Surrogate-model predictions

Task: estimate the estimated HSE result for P on Si's site next to interstitial Mn in 3C-SiC (space group F-43m) (remark: shallow levels aren't counted).
Answer: charge-state transition level (2+/+) referenced to the VBM 1.18 eV

Q: What does surrogate HSE give for a substitutional calcium impurity at the indium site neighboring a substitutional tellurium impurity at the oxygen site in cubic diindium trioxide (remark: shallow levels aren't counted)?
A: The charge-state transition level (3+/+) referenced to the VBM is 1.28 eV.

Task: estimate the ML-estimated HSE result for the iron interstitial neighboring the nickel interstitial in c-boron nitride (remark: shallow levels aren't counted).
Answer: charge-state transition level (2+/+) referenced to the VBM 2.18 eV

Q: What does ML-HSE give for a substitutional aluminum impurity at the titanium site neighboring a substitutional boron impurity at the titanium site in rutile titanium(IV) oxide (remark: shallow levels aren't counted)?
A: The charge-state transition level (0/2-) referenced to the VBM is 0.73 eV.

Q: What does ML-estimated HSE give for a substitutional fluorine impurity at the nitrogen site neighboring the nickel interstitial in gallium mononitride (remark: shallow levels aren't counted)?
A: The charge-state transition level (2+/0) referenced to the VBM is 2.47 eV.

Task: estimate the ML-HSE result for P on N's site next to interstitial O in wurtzite AlN (space group P63mc) (remark: shallow levels aren't counted).
Answer: charge-state transition level (3+/2+) referenced to the VBM 0.52 eV

Q: What does ML-estimated HSE give for Ti on Hf's site next to W on Hf's site in monoclinic HfO2 (space group P21/c) (remark: shallow levels aren't counted)?
A: The charge-state transition level (+/0) referenced to the VBM is 3.45 eV.

Q: What does ML-estimated HSE give for a substitutional arsenic impurity at the magnesium site neighboring the sodium interstitial in magnesium monoxide (remark: shallow levels aren't counted)?
A: The charge-state transition level (3+/2+) referenced to the VBM is 2.06 eV.

Q: What does ML-estimated HSE give for Lu on Ga's site next to Re on Ga's site in zinc-blende GaAs (space group F-43m) (remark: shallow levels aren't counted)?
A: The charge-state transition level (0/-) referenced to the VBM is 1.27 eV.

Q: What does surrogate HSE give for a substitutional boron impurity at the tin site neighboring a substitutional copper impurity at the tin site in rutile tin(IV) oxide (space group P4_2/mnm, no. 136) (remark: shallow levels aren't counted)?
A: The charge-state transition level (3-/4-) referenced to the VBM is 2.77 eV.

Task: estimate the ML-HSE result for a substitutional calcium impurity at the hafnium site neighboring a substitutional magnesium impurity at the hafnium site in monoclinic ordered Hf0.5Zr0.5O2 (space group Pc, no. 7) (an ordered alloy) (remark: shallow levels aren't counted).
Answer: charge-state transition level (+/0) referenced to the VBM 0.66 eV

Task: estimate the ML-estimated HSE result for a substitutional niobium impurity at the lanthanum site neighboring a substitutional tin impurity at the lanthanum site in hexagonal lanthanum sesquioxide (remark: shallow levels aren't counted).
Answer: charge-state transition level (3+/+) referenced to the VBM 3.43 eV

Q: What does surrogate HSE give for a substitutional magnesium impurity at the zirconium site neighboring a substitutional sodium impurity at the zirconium site in monoclinic zirconium(IV) oxide (remark: shallow levels aren't counted)?
A: The charge-state transition level (0/-) referenced to the VBM is 0.82 eV.

Q: What does ML-HSE give for a substitutional boron impurity at the zinc site neighboring a substitutional rhenium impurity at the gallium site in monoclinic indium gallium zinc oxide (space group P2/m, no. 10) (an ordered alloy) (remark: shallow levels aren't counted)?
A: The charge-state transition level (4+/3+) referenced to the VBM is 1.58 eV.

Task: estimate the ML-estimated HSE result for a substitutional molybdenum impurity at the lanthanum site neighboring a substitutional zinc impurity at the lanthanum site in rhombohedral lanthanum aluminium oxide (remark: shallow levels aren't counted).
Answer: charge-state transition level (3-/4-) referenced to the VBM 5.14 eV

Task: estimate the ML-estimated HSE result for a substitutional molybdenum impurity neighboring the nickel interstitial in elemental silicon (remark: shallow levels aren't counted).
Answer: charge-state transition level (+/0) referenced to the VBM 0.79 eV

Task: estimate the surrogate HSE result for a substitutional calcium impurity at the silicon site neighboring the copper interstitial in quartz (silicon(IV) oxide) (space group P3_221, no. 154) (remark: shallow levels aren't counted).
Answer: charge-state transition level (2+/+) referenced to the VBM 0.5 eV

Q: What does ML-HSE give for Al on Si's site next to P on N's site in Si2N2O (space group Cmc21) (remark: shallow levels aren't counted)?
A: The charge-state transition level (0/-) referenced to the VBM is 2.21 eV.

Task: estimate the estimated HSE result for a substitutional carbon impurity at the oxygen site neighboring a substitutional iron impurity at the gallium site in monoclinic gallium sesquioxide (remark: shallow levels aren't counted).
Answer: charge-state transition level (3+/0) referenced to the VBM 2.5 eV

Task: estimate the estimated HSE result for a substitutional scandium impurity at the silicon site neighboring the nickel interstitial in zinc-blende Si0.5Ge0.5 (an ordered alloy) (remark: shallow levels aren't counted).
Answer: charge-state transition level (0/-) referenced to the VBM 0.42 eV

Task: estimate the ML-estimated HSE result for a substitutional carbon impurity at the nitrogen site neighboring the vanadium interstitial in β-trisilicon tetranitride (remark: shallow levels aren't counted).
Answer: charge-state transition level (-/2-) referenced to the VBM 5.54 eV

Q: What does ML-HSE give for Ca on W's site next to S on W's site in 2H-WS2 (space group P63/mmc) (remark: shallow levels aren't counted)?
A: The charge-state transition level (-/2-) referenced to the VBM is 0.81 eV.

Task: estimate the surrogate HSE result for a substitutional carbon impurity at the oxygen site neighboring the sodium interstitial in alpha-aluminum(III) oxide (remark: shallow levels aren't counted).
Answer: charge-state transition level (7+/5+) referenced to the VBM 0.66 eV

Task: estimate the estimated HSE result for a substitutional magnesium impurity neighboring a substitutional zinc impurity in germanium (remark: shallow levels aren't counted).
Answer: charge-state transition level (-/2-) referenced to the VBM 0.15 eV

Task: estimate the surrogate HSE result for F on S's site next to Zn on Mo's site in 2H-MoS2 (space group P63/mmc) (remark: shallow levels aren't counted).
Answer: charge-state transition level (0/-) referenced to the VBM 0.28 eV